Estimated by a model fitted to DFT

- Fd-3m PrMg2 (100) grown on Fd-3m dititanium carbide (100): ML-r2SCAN+rVV10 interfacial work of separation 2.4 J m⁻²
- Pnma SrNbO3 (100) grown on Fm-3m Co2MnSi (110): ML-r2SCAN+rVV10 interfacial work of separation 2.59 J m⁻²